Rough figures, taken from calculations and perturbed at random

Crystal & Space group & System & Functional & Remark & Transition level above valence band (-1/-2) [eV] \\
\hline
monoclinic HfO2 & P21/c & Sc on Hf's site next to Si on Hf's site & approximate HSE & - & 5.07 \\
hexagonal GaN & - & Cd_Ga-F_i & approximate HSE & Cd_Ga–F_i can rearrange into a lower defect & 1.19 \\